These calculated values have been blurred a little, so none is exact.

Approximate r2SCAN puts the E(d = 4.37 Å) − E(nearest pair) for q = 0 (lowest found) for Sc_{Al}–Sc_{Al} in wurtzite AlN at -0.1 eV.
In approximate HSE06, the pairing energy (P_{Se}^{0} + Ta_{W}^{1-} + h⁺ ⇌ (P_{Se}-Ta_{W})^{0}, positive means attraction) associated with Ta_{W}–P_{Se} in 2H-WSe2 (P6_3/mmc, No. 194) is about 0.0 eV.
The entry for Cu as an interstitial at the interface of Si0.5Ge0.5 on Si(111) (1.95×10¹⁴ per cm²) (remark: another sort of site lies lower; the alloy is an ordered stand-in) records the approximate r2SCAN solute partitioning energy from silicon into Si0.5Ge0.5 as 0.1 eV.
Checked the approximate r2SCAN unrelaxed work of separation for InTa/ZrO2 (remark: a learned potential made the glass) and got 0.90 J/m².
For the E(d = 4.61 Å) − E(nearest pair) for q = +1 (lowest found) of F_{O}–Al_{Ga} in InGaZnO4 (P2/m, No. 10, ordered mixed crystal), approximate r2SCAN yields 0.36 eV.
The short answer is that the approximate r2SCAN+rVV10 with HSE06 band edges valence band offset (Ba3P14 relative to Cu2MgSiSe4) for Cu2MgSiSe4(010) covered by Ba3P14(011) is about 0.37 eV.
